Estimates, from a fitted model

compound | ML-estimated melting temperature T_m [K]
MnAg: 1300
Cs2Sn(AsS3)2 [P-3]: 800
Dy5S2La4: 1600
Na8CeO6: 1300
LaWO: 2200
Cs6Tl2Co3TeBr18: 770
CaTb2Te4: 1700
tetragonal MgFe2 [I4/mmm]: 1400
Ti3Pd: 1500
K2NaAuF6: 870
Rb6Ge2O7: 1200
Ni2C: 1400
ZrScSn: 2000
BiPSe3: 830
Na3CdC10N15: 630
Ta8V: 2800